Machine-learning estimates, not calculations

{"formula": "o-HfO2", "sg": "Pca21", "case": "complex of F at an O site and a Cr atom at an interstitial site", "xc": "estimated HSE06", "binding energy (positive if they attract) (F_O(+1) + Cr_i(+4) → F_O–Cr_i(+5)) [eV]": -0.65}